Machine-learning estimates, not calculations

P4/nmm Ta2Se(001) on I4/mcm Hf2Ge(211) / ML-predicted r2SCAN+rVV10 / separation work: 1.1 J/m²